# Properties predicted by machine learning for real and hypothetical materials (not simulated directly)

We ran ML-r2SCAN+rVV10 on GaSb(110) covered by Ga7Te10(01-12) and found that its interface dipole is 0.25 eV.
When Si2N2O(110) covered by rhombohedral MoS2(0001), coincidence cell 2 is calculated with ML-r2SCAN+rVV10, the interface dipole is -0.76 eV.
When MgO(100) covered by Cu3Al(100) is calculated with ML-r2SCAN+rVV10, the interface dipole is 1.81 eV.
We ran ML-r2SCAN+rVV10 on GaSb(110) covered by bcc W(100) and found that its interface dipole is 0.03 eV.